Estimated by a model fitted to DFT

## monoclinic HfO2, nearest-neighbor pair of interstitial copper and silicon at an oxygen site
surrogate HSE06 results
energy lowering upon pairing, Si_O(+6) + Cu_i(+1) → Si_O–Cu_i(+7): -0.38 eV